| formula | method | remark | static relative permittivity ε_r |
|---|---|---|---|
| amorphous (Ta2O5)0.508(SiO2)0.361(Y2O3)0.131 | ML-r²SCAN | a learned potential made the glass | 14.0 |